Approximate values: calculated results with some random noise added.

Applied to a defect pair of a substitutional silicon impurity at the lanthanum site and a substitutional zirconium impurity at the lanthanum site in A-La2O3 (remark: the host may rearrange around Si_La–Zr_La(0); the host may rearrange around Si_La–Zr_La(-2)), approximate PBE0 gives the (0/-2) level relative to the valence band maximum as about 5.0 eV.
Our approximate HSE06 hybrid DFT estimate of the (0/-3) level relative to the valence band maximum for a defect pair of a substitutional magnesium impurity at the hafnium site and a substitutional nitrogen impurity at the oxygen site in monoclinic HfO2 (#14) is about 2.4 eV.
Entry for Ge on Y's site next to Hf on Y's site in cubic Y2O3 (Ia-3): approximate HSE06 hybrid DFT (0/-1) level relative to the valence band maximum = about 5.00 eV.
Approximate HSE06 hybrid DFT predicts the (+3/+1) level relative to the valence band maximum for a defect pair of a substitutional phosphorus impurity at the germanium site and an oxygen vacancy defect in α-quartz GeO2 (remark: P_Ge–v_O(+3) has rearranged away from the named sites; P_Ge–v_O(+3) may not be converged) to be 2.47 eV.
Approximate HSE06 hybrid DFT puts the (+1/0) level relative to the valence band maximum for N on B's site next to a vacancy of B in h-BN (P63/mmc) at about 2.11 eV.
For the (0/-1) level relative to the valence band maximum of a defect pair of an oxygen vacancy defect and an oxygen vacancy defect in corundum (Al2O3), approximate PBE0 yields about 7.56 eV.
Our approximate r2SCAN meta-GGA estimate of the (+1/0) level relative to the valence band maximum for a substitutional silicon impurity at the boron site in h-BN (#194) is 3.10 eV.
If you need the (+1/0) level relative to the valence band maximum for a defect pair of a substitutional gallium impurity at the indium site and a native oxygen interstitial in bixbyite In2O3 (#206), approximate PBE0 gives 1.6 eV.
The table lists the approximate r2SCAN meta-GGA (-2/-4) level relative to the valence band maximum for La on Hf's site next to P on Si's site in HfSiO4 (I41/amd) (remark: La_Hf–P_Si(-4) has rearranged away from the named sites; some electrons of La_Hf–P_Si(-4) may be the host's own; La_Hf–P_Si(-4) may not be converged) as 6.13 eV.
In the approximate PBE0 description of a defect pair of a substitutional titanium impurity at the hafnium site and a hafnium vacancy defect in ferroelectric orthorhombic HfO2 (remark: Ti_Hf–v_Hf(-4) may not be converged; Ti_Hf–v_Hf can rearrange into a lower defect), the (-2/-4) level relative to the valence band maximum is about 2.54 eV.
Result for a defect pair of a substitutional beryllium impurity and a substitutional oxygen impurity in cubic diamond (C), approximate HSE06 hybrid DFT level, (0/-1) level relative to the valence band maximum: 1.96 eV.
Here the (0/-2) level relative to the valence band maximum for a native oxygen interstitial in beta-Ga2O3 is given by approximate HSE06 hybrid DFT as 2.99 eV.
Here the (-2/-3) level relative to the valence band maximum for La on Hf's site next to Ti on Hf's site in HfSiO4 (I41/amd) is given by approximate r2SCAN meta-GGA as 5.77 eV.
Note that the approximate r2SCAN meta-GGA (0/-1) level relative to the valence band maximum for a defect pair of a substitutional zinc impurity at the copper site and an oxygen vacancy defect in Cu2O (#224) is 0.4 eV.
Note on a defect pair of a substitutional carbon impurity at the nitrogen site and a nitrogen vacancy defect in β-Si3N4: (-1/-2) level relative to the valence band maximum with approximate HSE06 hybrid DFT is 3.8 eV.
